# Values estimated by a neural network for materials that may not exist (not simulated directly)

At the ML-HSE level, As vacancy in Al4As3P in P-43m (remark: further charges may be stable) shows a donor level (+1/0) above Ev of 1.40 eV.

At the ML-r²SCAN with HSE06 band edges level, Sb on Sn's site in Cd2SnGeP4 in I-4 (remark: further charges may be stable) shows a donor level (+1/0) above Ev of 1.28 eV.

According to ML-HSE, substitutional As on the Ge site (As_Ge) in Ge₈O₇S in P-1, #2 (remark: further charges may be stable) has a donor level (+1/0) above Ev of 1.53 eV.

According to ML-HSE, a S self-interstitial (Sᵢ) in CdZnS₂ in Pmc2₁, #26 (remark: further charges may be stable) has a donor level (+1/0) above Ev of 0.51 eV.

According to ML-r²SCAN+rVV10 with HSE06 band edges, substitutional F on the Se site (F_Se) in NaDySe₂ in R-3m, #166 (remark: further charges may be stable; 4f levels left out) has a donor level (+1/0) above Ev of 2.59 eV.

At the ML-r²SCAN with HSE06 band edges level, substitutional Se on the F site (Se_F) in barium hexafluoroplumbate(IV) in R-3, #148 (remark: further charges may be stable) shows a donor level (+1/0) above Ev of 3.57 eV.

According to ML-r²SCAN+rVV10 with HSE06 band edges, substitutional Zn on the Zr site (Zn_Zr) in Ca₇Zr₃Cu₆H₂S₁₇ in P2₁, #4 (remark: further charges may be stable) has a donor level (+1/0) above Ev of 0.33 eV.

According to ML-r²SCAN with HSE06 band edges, substitutional Pb on the Bi site (Pb_Bi) in Y₃BiO₇ in P-1, #2 (remark: further charges may be stable) has a donor level (+1/0) above Ev of 0.69 eV.

According to ML-DD-RSH-CAM, O vacancy in Li3AgO2 in Ibam (remark: further charges may be stable) has a donor level (+1/0) above Ev of 1.75 eV.

At the ML-DD-RSH-CAM level, H in an interstitial position (Hᵢ) in thenardite-type cadmium orthosilicate (remark: further charges may be stable) shows a donor level (+1/0) above Ev of 4.65 eV.

At the ML-r²SCAN with HSE06 band edges level, a Ge monovacancy (V_Ge) in NaGeBO₄ in I-4, #82 (remark: further charges may be stable) shows a donor level (+1/0) above Ev of 2.30 eV.

At the ML-DD-RSH-CAM level, In vacancy in In3ONS2 in C2/m (remark: further charges may be stable) shows a donor level (+1/0) above Ev of 1.61 eV.